Estimated by a model fitted to DFT

InP in F-43m, Cr migration by the interstitial mechanism, zinc-blende, charge 0
functional: surrogate HSE06
migration barrier: 0.76 eV

β-Ga2O3, Cd substituting for Ga immediately neighbouring Li on the Ga sublattice
functional: ML-estimated HSE06
remark: shallow levels aren't counted
0/-1 transition level relative to the CBM (downward): 2.6 eV

rhombohedral LaAlO3, Be on Al's site next to interstitial F
functional: ML-HSE06
binding energy when E_F lies at the conduction band's bottom: 0.13 eV

corundum (Al2O3), Nb on Al's site next to Si on Al's site
functional: estimated HSE06
remark: shallow levels aren't counted
transition level above valence band (+3/+2): 3.32 eV